Formula & Space group & System & Functional & E$_{f}$ [eV] \\
\hline
In$_{2}$Te$_{2}$Y$_{5}$ & Cmce & neutral indium vacancy defect, In-rich & ML-DFT-r2SCAN & 2.78 \\